Y2Rh3Si (R-3m) / ML-r2SCAN / volume: 17 Å³ per atom
Bi5Si (P4/mmm, #123) / ML-r2SCAN / volume: 32 Å³ per atom